Surrogate-model predictions

Q: What does ML-predicted r2SCAN+rVV10 give for Ru (10-11) deposited on NbB (010)?
A: The work of interfacial separation is 5.45 J/m².

Task: estimate the ML-predicted r2SCAN+rVV10 result for TaN (10-10) (P-62m) deposited on CoGa (111).
Answer: work of interfacial separation 4.13 J/m²

Task: estimate the ML-predicted r2SCAN+rVV10 result for Ir (110) deposited on Pd2B (110).
Answer: work of interfacial separation 3.85 J/m²

Q: What does ML-predicted r2SCAN+rVV10 give for KCl (100) deposited on RuSb2 (010)?
A: The work of interfacial separation is 0.24 J/m².

Q: What does ML-predicted r2SCAN+rVV10 give for Ni (100) deposited on Cs2SnCl6 (111) (remark: this method failed a lab check: work of separation)?
A: The work of interfacial separation is 1.21 J/m².

Q: What does ML-predicted r2SCAN+rVV10 give for ScAuSn (100) deposited on Ca4P2O (001)?
A: The work of interfacial separation is 1.58 J/m².

Q: What does ML-predicted r2SCAN+rVV10 give for MoSi2 (110) deposited on LaSn3 (111)?
A: The work of interfacial separation is 1.96 J/m².

Task: estimate the ML-predicted r2SCAN+rVV10 result for Pb (111) deposited on SrZn2P2 (0001) (remark: this method failed a lab check: work of separation).
Answer: work of interfacial separation 0.75 J/m²

Task: estimate the ML-predicted r2SCAN+rVV10 result for LaCuO3 (01-12) deposited on MnPt (001).
Answer: work of interfacial separation 5.68 J/m²

Q: What does ML-predicted r2SCAN+rVV10 give for TaSe3 (10-1) deposited on Pd7Se4 (110)?
A: The work of interfacial separation is 0.74 J/m².

Q: What does ML-predicted r2SCAN+rVV10 give for Cu (111) deposited on Ti2O3 (0001)?
A: The work of interfacial separation is 2.06 J/m².

Q: What does ML-predicted r2SCAN+rVV10 give for monoclinic MoO2 (010) deposited on SrPd5 (0001)?
A: The work of interfacial separation is 1.86 J/m².

Task: estimate the ML-predicted r2SCAN+rVV10 result for P-3m1 TiTe2(0001) on P63/mmc NiAs(10-10).
Answer: work of interfacial separation 0.37 J/m²

Q: What does ML-predicted r2SCAN+rVV10 give for P63/mmc Zr(10-10) on P-6m2 WC(10-11)?
A: The work of interfacial separation is 4.64 J/m².

Q: What does ML-predicted r2SCAN+rVV10 give for Pnma PdGe(101) on Fm-3m Al(100)?
A: The work of interfacial separation is 2.36 J/m².

Task: estimate the ML-predicted r2SCAN+rVV10 result for Rh (111) on a CrB-type YSi (111) substrate (remark: this method has passed no lab check, and failed one on pairs that react).
Answer: work of separation (WoS) 3.92 J/m²

Q: What does ML-predicted r2SCAN+rVV10 give for BaZnOS (110) deposited on BaTe2 (101)?
A: The work of interfacial separation is 1 J/m².

Q: What does ML-predicted r2SCAN+rVV10 give for P-62m TaN(11-20) on Fm-3m GeTe(100) (remark: this method failed a lab check: work of separation)?
A: The work of interfacial separation is 0.78 J/m².

Task: estimate the ML-predicted r2SCAN+rVV10 result for TiSi2 (001) (Cmcm) deposited on LaPd3 (110).
Answer: work of interfacial separation 3.3 J/m²

Task: estimate the ML-predicted r2SCAN+rVV10 result for LuRh2 (111) deposited on MoSe2 (0001) (remark: this method failed a lab check: work of separation).
Answer: work of interfacial separation 1.37 J/m²

Task: estimate the ML-predicted r2SCAN+rVV10 result for cubic C (111) deposited on PrOI (001).
Answer: work of interfacial separation 0.35 J/m²

Task: estimate the ML-predicted r2SCAN+rVV10 result for P6/mmm BaAg5(11-21) on P-421m BaSe3(001) (remark: this method failed a lab check: work of separation).
Answer: work of interfacial separation 1.6 J/m²

Q: What does ML-predicted r2SCAN+rVV10 give for P6/mmm HfB2(10-11) on Fm-3m Li2Te(110) (remark: this method failed a lab check: work of separation)?
A: The work of interfacial separation is 1.21 J/m².

Q: What does ML-predicted r2SCAN+rVV10 give for V3B4 (001) deposited on CuAl2 (101)?
A: The work of interfacial separation is 4.04 J/m².